# Neural-network predictions (not simulated directly)

We ran ML-r²SCAN0 on monoclinic Rb2Hf3O6(O2) (space group P21/m) and found that its static k value is 9.